Surrogate-model predictions

Task: estimate the ML-r²SCAN+rVV10 result for the CoPt(100)/Nb3B2(110) interface.
Answer: work of separation 5.01 J/m^2

Q: What does ML-r²SCAN+rVV10 give for the LaPb3(110)/Sr3SiO(010) interface (remark: this method failed a lab check: work of separation)?
A: The work of separation is 1.35 J/m^2.

Task: estimate the ML-r²SCAN+rVV10 result for the hexagonal MoS2(0001)/CuAlSe2(101) interface.
Answer: work of separation 0.23 J/m^2

Q: What does ML-r²SCAN+rVV10 give for the Bi2O3(10-1)/ZnAs2(100) interface?
A: The work of separation is 0.59 J/m^2.

Q: What does ML-r²SCAN+rVV10 give for the AlGaAs2(001) [zincblende (100)]/MgAl2O4(100) interface?
A: The work of separation is 1.43 J/m^2.

Task: estimate the ML-r²SCAN+rVV10 result for the YZn(100)/Ca2Si(011) interface (remark: this method failed a lab check: work of separation).
Answer: work of separation 1.64 J/m^2

Task: estimate the ML-r²SCAN+rVV10 result for the interface between Y(0001) and rock salt-structured KCl(001) (remark: this method failed a lab check: a work of adhesion's change between two substrates).
Answer: work of separation 0.45 J/m^2

Q: What does ML-r²SCAN+rVV10 give for the Pt2Si(101)/Gd3BiO3(20-1) interface (remark: this method failed a lab check: work of separation)?
A: The work of separation is 2.44 J/m^2.

Q: What does ML-r²SCAN+rVV10 give for the As2Te3(001)/K2S3(100) interface?
A: The work of separation is 0.25 J/m^2.

Task: estimate the ML-r²SCAN+rVV10 result for the PdTe(0001)/NbB(111) interface.
Answer: work of separation 3.37 J/m^2

Task: estimate the ML-r²SCAN+rVV10 result for the tetragonal MoO2(100)/LaCuOS(001) interface (remark: this method failed a lab check: work of separation).
Answer: work of separation 0.81 J/m^2

Q: What does ML-r²SCAN+rVV10 give for the BaPdS2(010)/MgB9N(10-11) interface?
A: The work of separation is 1.5 J/m^2.

Q: What does ML-r²SCAN+rVV10 give for the interface between RuAl(110) and anti-CdI2-structured Ta2C(01−11) (remark: this method has passed no lab check, and failed one on pairs that react)?
A: The work of separation is 4.34 J/m^2.

Task: estimate the ML-r²SCAN+rVV10 result for the YbSi2(11-20)/CuInSe2(110) interface (remark: this method failed a lab check: work of separation).
Answer: work of separation 0.8 J/m^2

Q: What does ML-r²SCAN+rVV10 give for the Er(0001)/VIr3(111) interface?
A: The work of separation is 4.44 J/m^2.

Q: What does ML-r²SCAN+rVV10 give for Cmcm ScGe2(010) on Cmc21 Rb2S3(010) (remark: this method failed a lab check: work of separation)?
A: The work of separation is 2.01 J/m^2.